Q: What does ML-r2SCAN give for the calcium neodymium oxide CaNd2O4 in Pnma (remark: 4f levels left out)?
A: The estimated volume deformation potential of the minimum direct band gap is 1.9 eV.

Task: estimate the ML-r2SCAN result for CuBaSi2P3 in P2_1/m.
Answer: estimated volume deformation potential of the minimum direct band gap 2.3 eV

Task: estimate the ML-r2SCAN+U result for Mo4AgCr2FrO16 in P-1.
Answer: estimated volume deformation potential of the minimum direct band gap 1.8 eV

Q: What does ML-r2SCAN give for ordered CuW0.5Mo0.5O4 in P1?
A: The estimated volume deformation potential of the minimum direct band gap is 2.6 eV.

Task: estimate the ML-r2SCAN result for SrPtAs2O8 in P-3.
Answer: estimated volume deformation potential of the minimum direct band gap -1.2 eV

Task: estimate the ML-r2SCAN+rVV10 result for Al2Ag2TeO3 in C2.
Answer: estimated volume deformation potential of the minimum direct band gap -1.8 eV

Task: estimate the ML-r2SCAN result for MgTiO3 in C2/c.
Answer: estimated volume deformation potential of the minimum direct band gap -1.6 eV

Task: estimate the ML-r2SCAN result for the indium sulfide InS in P2/m.
Answer: estimated volume deformation potential of the minimum direct band gap 0.8 eV

Task: estimate the ML-r2SCAN+rVV10 result for the francium gold thorium telluride FrAuThTe3 in Cmcm.
Answer: estimated volume deformation potential of the minimum direct band gap 0.9 eV

Q: What does ML-r2SCAN+rVV10 give for C15H10FrN5O4 in P2_1?
A: The estimated volume deformation potential of the minimum direct band gap is 1.1 eV.

Q: What does ML-r2SCAN+rVV10 give for ordered Se3K4NaO2 in P-1?
A: The estimated volume deformation potential of the minimum direct band gap is -0.2 eV.

Task: estimate the ML-r2SCAN result for Be7B6MoC9 in P21.
Answer: estimated volume deformation potential of the minimum direct band gap 0.5 eV